Estimates, from a fitted model

compound | ML-estimated volume per atom [Å³]
H6RhTl6N2ClO2 | 17.50
Ru5O2 | 12.26
SrIn2Se4 | 28.9
CsAu4Sn2 | 24.9
BaZnBr4 [#60] | 33.1
LaCuS0.35Se0.65O | 17.67
ScVW2O8 [#14] | 11.58
Ba2GdTaO6 | 15.35